Estimates from a network trained on simulations

ML-DFT (r2SCAN) gives the neutral V_Se defect in Ga2Hg3Se6 (space group #146) (at the Se-rich extreme) an E_f of 1.34 eV.

ML-DFT (r2SCAN) predicts that the neutral Va_B defect in VHoB4 (space group #55) (at the B-rich extreme) has an E_f of 3.09 eV.

ML-r²SCAN+rVV10 predicts that the neutral V_Se defect in AgYSe2 (space group #113) (at the Se-rich extreme) has an E_f of 3.11 eV.

ML-DFT (r2SCAN) predicts that the neutral V_Rh defect in Rh3Pt3Pd5La8Ca (space group #139) (at the Rh-rich extreme) has an E_f of 0.72 eV.

ML-r²SCAN+rVV10 predicts that a neutral O vacancy in C10H10BrClN2OS (space group P-1) (O-rich) has an E_f of 2.44 eV.

ML-DFT (r2SCAN) predicts that the neutral V_N defect in TiZr7Th4N12 (space group #160) (at the N-rich extreme) has an E_f of 3.15 eV.

ML-DFT (r2SCAN) gives a neutral S vacancy in LiMgZnAlS4 (space group I-4) (S-rich) an E_f of 4.25 eV.

ML-r²SCAN+rVV10 predicts that the neutral V_S defect in AlBi3S6 (space group #11) (at the S-rich extreme) has an E_f of 1.56 eV.

ML-DFT (r2SCAN) predicts that the neutral V_Ga defect in GaCoZr (space group #62) (at the Ga-rich extreme) has an E_f of 2.77 eV.

ML-DFT (r2SCAN) predicts that the neutral V_N defect in Hf2Sc2N3 (space group #12) (at the N-rich extreme) has an E_f of 4.59 eV.

ML-DFT (r2SCAN) predicts that the neutral V_Dy defect in Zn2RhDy (space group #57) (at the Dy-rich extreme) has an E_f of 3.34 eV.

ML-DFT (r2SCAN) predicts that the neutral V_Li defect in Ti2LiS4 (space group #164) (at the Li-rich extreme) has an E_f of 2.33 eV.

ML-r²SCAN+rVV10 gives the neutral V_Cd defect in Cd5Tl2Te8 (space group #119) (at the Cd-rich extreme) an E_f of 2.14 eV.

ML-DFT (r2SCAN) predicts that the neutral Va_V defect in V2Ni2Zr (space group #139) (at the V-rich extreme) has an E_f of 2.11 eV.

ML-DFT (r2SCAN) predicts that the neutral V_Sr defect in NiSrP2O7 (space group #14) (at the Sr-rich extreme) has an E_f of 11.57 eV.

ML-r²SCAN+rVV10 predicts that a neutral Te vacancy in Cs2GeTe3 (space group Imm2) (Te-rich) has an E_f of 0.85 eV.

ML-r²SCAN+rVV10 predicts that the neutral V_Y defect in Y2Sr3As4 (space group #146) (at the Y-rich extreme) has an E_f of 5.10 eV.

ML-DFT (r2SCAN) gives the neutral V_Ta defect in TaBiSr2O6 (space group #87) (at the Ta-rich extreme) an E_f of 13.27 eV.

ML-DFT (r2SCAN) gives the neutral V_Ni defect in CrB-type nickel monoboride (at the Ni-rich extreme) an E_f of 1.64 eV.

ML-DFT (r2SCAN) predicts that a neutral Al vacancy in ScAl3As4 (space group P-43m) (Al-rich) has an E_f of 4.42 eV.

ML-r²SCAN+rVV10 gives a neutral Te vacancy in Gd2InGeTe8 (space group P2/m) (Te-rich) an E_f of 0.42 eV.

ML-r²SCAN+U gives the neutral V_Fe defect in In4Fe3MnO12 (space group #187) (at the Fe-rich extreme) an E_f of 5.65 eV.

ML-DFT (r2SCAN) gives the neutral V_O defect in Cs2PoTeO6 (space group #225) (at the O-rich extreme) an E_f of 1.94 eV.

ML-DFT (r2SCAN) gives the neutral V_Na defect in Pd3NaB (space group #191) (at the Na-rich extreme) an E_f of 1.67 eV.

ML-DFT (r2SCAN) gives the neutral V_O defect in NbMgYCaO6 (space group #4) (at the O-rich extreme) an E_f of 6.76 eV.

ML-DFT (r2SCAN) gives the neutral V_Rh defect in GaPtRhFe (space group #119) (at the Rh-rich extreme) an E_f of 1.02 eV.

ML-DFT (r2SCAN) gives a neutral Zn vacancy in ZnF2 (space group Pbcn) (Zn-rich) an E_f of 8.90 eV.

ML-DFT (r2SCAN) gives the neutral V_Y defect in Zn2Ag3Y (space group #194) (at the Y-rich extreme) an E_f of 2.61 eV.

ML-r²SCAN+rVV10 gives the neutral V_In defect in In3Ca2K3Cs4H14 (space group #5) (at the In-rich extreme) an E_f of 0.83 eV.

ML-r²SCAN+rVV10 gives the neutral V_Pd defect in Pd43Se6 (space group #35) (at the Pd-rich extreme) an E_f of 0.31 eV.

ML-DFT (r2SCAN) predicts that the neutral V_O defect in GdSbSO2 (space group #12) (at the O-rich extreme) has an E_f of 4.18 eV.

ML-r²SCAN+rVV10 gives the neutral V_P defect in Ga18CdAl6P18S10 (space group #1) (at the P-rich extreme) an E_f of 3.52 eV.